ML-HSE06 gives C₂₁H₁₄Si₂O₃ [P2₁, No. 4] a predicted band gap of 3.3 eV.
ML-HSE06 gives GeAgBi [F4̄3m, No. 216] a predicted band gap of 0.0 eV.
ML-HSE06 gives C2H8ClN5O [P-1] a predicted band gap of 5.5 eV.
ML-HSE06 gives BAsO₃Se [P1̄, No. 2] a predicted band gap of 2.7 eV.